Surrogate-model predictions

{"compound": "Pt₃Sn (111)/delafossite-type PdCoO₂ (011̄2) interface", "method": "ML-estimated r2SCAN+rVV10", "remark": "this method has passed no lab check, and failed one on pairs that react", "interface separation energy [J/m²]": 1.8}
{"compound": "NdTe (100) deposited on K₃AuO (100)", "method": "ML-estimated r2SCAN+rVV10", "remark": "this method failed a lab check: work of separation", "work of separation per unit area [J/m²]": 0.5}
{"compound": "P63/mmc Os(10-10) on P-6m2 WC(10-11)", "method": "ML-estimated r2SCAN+rVV10", "work of separation per unit area [J/m²]": 5.5}
{"compound": "Ta₂C (011̄1) deposited on ScSb (100)", "method": "ML-estimated r2SCAN+rVV10", "work of separation per unit area [J/m²]": 2.2}